Estimated by a model fitted to DFT

When the cubic RbH(110)/cubic BaSnO3(100) interface is calculated with surrogate r²SCAN+rVV10, the work of interfacial separation is 1.77 J/m2. We ran surrogate r²SCAN+rVV10 on the tetragonal TiAlN2(110) [rock salt (100)]/hexagonal LiPd(0001) interface and found that its work of interfacial separation is 2.39 J/m2. We ran surrogate r²SCAN+rVV10 on P42/n Nb3Si(110) on Pbcn W2C(010) and found that its work of interfacial separation is 5.78 J/m2. When Cmcm ZrSi(010) on Pcca BiGaO3(001) is calculated with surrogate r²SCAN+rVV10 (remark: this method failed a lab check: work of separation), the work of interfacial separation is 1.16 J/m2. We ran surrogate r²SCAN+rVV10 on the trigonal Te(10-10)/cubic CsBr(110) interface and found that its work of interfacial separation is 0.27 J/m2. We ran surrogate r²SCAN+rVV10 on the cubic TiN(100)/tetragonal In(101) interface and found that its work of interfacial separation is 0.97 J/m2. We ran surrogate r²SCAN+rVV10 on the tetragonal TaRu(101)/tetragonal LaOCl(001) interface (remark: this method failed a lab check: work of separation) and found that its work of interfacial separation is 0.63 J/m2. When the tetragonal ZrAl3(001)/hexagonal SrAg5(0001) interface is calculated with surrogate r²SCAN+rVV10, the work of interfacial separation is 2.32 J/m2. We ran surrogate r²SCAN+rVV10 on the O-terminated PdCoO2(0001)–La(111) interface (remark: this method has passed no lab check, and failed one on pairs that react) and found that its work of separation (WoS) is 5.15 J/m2. When Fdd2 Y3Ge5(010) on I4/mcm Hf2Si(101) is calculated with surrogate r²SCAN+rVV10, the work of interfacial separation is 2.82 J/m2. We ran surrogate r²SCAN+rVV10 on the tetragonal Sr4P2O(110)/cubic AlSb(110) interface and found that its work of interfacial separation is 0.87 J/m2. We ran surrogate r²SCAN+rVV10 on Fm-3m Ni(100) on F-43m GaP(110) (remark: this method failed a lab check: work of separation) and found that its work of interfacial separation is 3.05 J/m2. When the rhombohedral PtTe(0001)/tetragonal Sr4As2O(001) interface is calculated with surrogate r²SCAN+rVV10 (remark: this method failed a lab check: work of separation), the work of interfacial separation is 0.75 J/m2. We ran surrogate r²SCAN+rVV10 on the orthorhombic CaH2(011)/rhombohedral Ba3Nb2O8(01-12) interface and found that its work of interfacial separation is 0.98 J/m2. We ran surrogate r²SCAN+rVV10 on the cubic PdCu3(110)/orthorhombic CaCl2(010) interface (remark: this method failed a lab check: work of separation) and found that its work of interfacial separation is 0.67 J/m2. When the tetragonal Hf5Te4(100)/cubic La2Zr2O7(110) interface is calculated with surrogate r²SCAN+rVV10 (remark: this method failed a lab check: work of separation), the work of interfacial separation is 1.16 J/m2. We ran surrogate r²SCAN+rVV10 on the cubic Ir(111)/rhombohedral NaN3(01-12) interface (remark: this method failed a lab check: work of separation) and found that its work of interfacial separation is 0.71 J/m2. We ran surrogate r²SCAN+rVV10 on the hexagonal Ta3AlC2(0001)/tetragonal BaO2(110) interface (remark: this method failed a lab check: work of separation) and found that its work of interfacial separation is 2.03 J/m2. We ran surrogate r²SCAN+rVV10 on the tetragonal BaO2(001)/cubic C(100) interface and found that its work of interfacial separation is 1.17 J/m2. We ran surrogate r²SCAN+rVV10 on the tetragonal BaZrN2(001)/rhombohedral KErS2(0001) interface and found that its work of interfacial separation is 0.3 J/m2. When the tetragonal KInTe2(100)/tetragonal Ba4As2O(110) interface is calculated with surrogate r²SCAN+rVV10, the work of interfacial separation is 0.4 J/m2. When the cubic ZrN(100)/tetragonal Co2B(101) interface is calculated with surrogate r²SCAN+rVV10, the work of interfacial separation is 3.25 J/m2. When the Y-terminated YB2(11−21)–Tl(0001) interface is calculated with surrogate r²SCAN+rVV10 (remark: this method has passed no lab check, and failed one on pairs that react), the work of separation (WoS) is 1.33 J/m2. We ran surrogate r²SCAN+rVV10 on the orthorhombic FeAl6(111)/tetragonal WSi2(001) interface and found that its work of interfacial separation is 2.57 J/m2.